Output of a DFT surrogate for known or invented materials (not simulated directly)

[an ML model of a dielectric-dependent hybrid + spin-orbit coupling] Ba0.5Pb0.5Zr0.5Hf0.5O3/KTa0.75Nb0.25O3 on LSAT(001) (remark: this method failed a lab check): Ec(KTa0.75Nb0.25O3) - Ec(Ba0.5Pb0.5Zr0.5Hf0.5O3) = -1.23 eV
[ML-r2SCAN+rVV10] CaGa2I8 [C2/m]: me* = 0.72 mₑ
[ML-r2SCAN meta-GGA] CaHI [P4/nmm]: optical dielectric constant calculated with r2SCAN = 4.16
[ML-r2SCAN meta-GGA] CaGd2O4 [Pnma], (100)-oriented surface, from the bulk band edges: ionization potential (IP) = 4.49 eV
[ML-r2SCAN meta-GGA] Ti2CN [R-3m]: unscreened plasma frequency ωp from the r²SCAN functional = 6.21 eV
[ML-r2SCAN meta-GGA] BaYGa2 [Amm2]: ωp = 2.35 eV
[ML-r2SCAN+rVV10] CuPd(110) coating on NbC(001) (remark: this method failed a lab check): work of separation W_sep = 2.72 J m-2
[ML-RPBE] ZrMoGa3 [Cmme], (001)-oriented surface: E_ads of OH (RPBE) = -0.74 eV
[ML-r2SCAN+rVV10] Tl3CeSb2S6 [C2/m]: ωp = 0.90 eV
[ML-r2SCAN meta-GGA] CdGe2 [P4_32_12], (112)-oriented surface, from the bulk band edges: ionization potential (IP) = 4.80 eV
[ML-DFT (PBEsol)] In15MnSi16 [Cm]: B0 = 64 GPa
[ML-r2SCAN meta-GGA] YTa2Mn9 [P-3m1], (0001)-oriented surface: γ_surf = 2.02 J m-2